Surrogate-model predictions

{"compound": "diamond-cubic Si", "system": "migration of the C_Si–Va_Si pair, charge state +2", "method": "ML-estimated r²SCAN", "migration barrier [eV]": 2.49}
{"compound": "cassiterite (SnO2)", "system": "substitutional W on the Sn site next to substitutional Fe on the Sn site", "method": "surrogate HSE", "remark": "shallow levels aren't counted", "transition level above valence band (+3/+2) [eV]": 0.2}
{"compound": "monoclinic ZrO2", "system": "diffusion of interstitial Cd, charge state +2", "method": "ML-estimated r²SCAN", "migration barrier [eV]": 2.4}
{"compound": "2H-WSe2", "space_group": "P63/mmc", "system": "substitutional Sr on the W site next to substitutional Br on the Se site", "method": "surrogate HSE", "binding energy (positive if they attract) (between neutral defects) [eV]": 1.97}
{"compound": "sphalerite ZnTe", "system": "substitutional Y on the Zn site next to substitutional Ga on the Zn site", "method": "ML-predicted HSE", "binding energy (positive if they attract) (Ga_Zn(+1) + Y_Zn(+1) → Ga_Zn–Y_Zn(+2)) [eV]": -0.15}
{"compound": "zircon-type HfSiO4", "system": "diffusion of interstitial Fe, charge state +1", "method": "ML-HSE", "migration barrier [eV]": 0.45}
{"compound": "InGaZnO4", "space_group": "P2/m", "system": "substitutional Hf on the In site next to substitutional Be on the Ga site, ordered arrangement of the alloy atoms", "method": "ML-estimated HSE", "binding energy (positive if they attract) (Be_Ga(0) + Hf_In(+1) → Be_Ga–Hf_In(+1)) [eV]": 0.09}
{"compound": "monoclinic Ga2O3", "system": "vanadium in an interstitial position next to substitutional Al on the Ga site", "method": "estimated HSE", "remark": "shallow levels aren't counted", "transition level above valence band (+2/+1) [eV]": 3.2}
{"compound": "bixbyite Sc2O3", "system": "diffusion of interstitial Ta, charge state +3", "method": "ML-predicted HSE", "migration barrier [eV]": 2.19}
{"compound": "corundum Al2O3", "system": "diffusion of interstitial Cr, charge state +1", "method": "ML-predicted HSE", "migration barrier [eV]": 3.17}
{"compound": "α-quartz SiO2", "system": "diffusion of interstitial Re, charge state +1", "method": "estimated r²SCAN", "migration barrier [eV]": 1.41}
{"compound": "wurtzite GaN", "space_group": "P63mc", "system": "Mn on Ga's site next to Re on Ga's site", "method": "surrogate HSE", "binding energy (positive if they attract) (Mn_Ga(-1) + Re_Ga(0) → Mn_Ga–Re_Ga(-1)) [eV]": 0.47}
{"compound": "3C-SiC", "space_group": "F-43m", "system": "Mn in an interstitial position next to substitutional P on the Si site", "method": "estimated HSE", "binding energy (positive if they attract) (P_Si(+1) + Mn_i(0) + e⁻ → P_Si–Mn_i(0)) [eV]": 0.35}
{"compound": "cubic GaAs", "system": "substitutional Ta on the Ga site next to substitutional C on the Ga site", "method": "estimated HSE", "remark": "shallow levels aren't counted", "transition level above valence band (+1/0) [eV]": 1.12}
{"compound": "monoclinic HfO2", "space_group": "P21/c", "system": "Ba on Hf's site next to interstitial Cr", "method": "ML-estimated HSE", "binding energy (positive if they attract) (Ba_Hf(-2) + Cr_i(+2) → Ba_Hf–Cr_i(0)) [eV]": 1.5}
{"compound": "C", "space_group": "Fd-3m", "system": "Zn substitutional next to an O substitutional", "method": "estimated HSE", "remark": "shallow levels aren't counted", "transition level below conduction band (+1/0) [eV]": 4.43}
{"compound": "zinc-blende ZnS", "space_group": "F-43m", "system": "Ca on Zn's site next to Na on Zn's site", "method": "ML-HSE", "binding energy (positive if they attract) (Ca_Zn(0) + Na_Zn(-1) → Ca_Zn–Na_Zn(-1)) [eV]": -0.06}
{"compound": "zinc-blende GaSb", "system": "diffusion of interstitial Co, charge state 0", "method": "ML-HSE", "migration barrier [eV]": 0.31}
{"compound": "β-Si3N4", "space_group": "P63/m", "system": "substitutional Sc on the Si site next to substitutional Al on the Si site", "method": "ML-HSE", "remark": "shallow levels aren't counted", "transition level above valence band (-1/-2) [eV]": 1.56}
{"compound": "bixbyite In2O3", "space_group": "Ia-3", "system": "Se on O's site next to W on In's site", "method": "ML-estimated HSE", "remark": "shallow levels aren't counted", "transition level above valence band (+3/+2) [eV]": 2.54}
{"compound": "zinc-blende SiGe", "system": "Na in an interstitial position next to substitutional S on the Ge site, ordered arrangement of the alloy atoms", "method": "ML-predicted HSE", "binding energy (positive if they attract) (S_Ge(0) + Na_i(+1) + e⁻ → S_Ge–Na_i(0)) [eV]": 0.7}
{"compound": "cubic ZnSe", "system": "Li in an interstitial position next to substitutional Si on the Zn site", "method": "ML-predicted HSE", "remark": "shallow levels aren't counted", "transition level below conduction band (+3/+1) [eV]": 0.95}
{"compound": "wurtzite AlN", "system": "substitutional Mo on the Al site next to substitutional Li on the Al site", "method": "ML-predicted HSE", "binding energy (positive if they attract) (between neutral defects) [eV]": 4.74}
{"compound": "ordered ferroelectric HfZrO4", "system": "diffusion of interstitial Mn, charge state +3", "method": "estimated r²SCAN", "migration barrier [eV]": 2.18}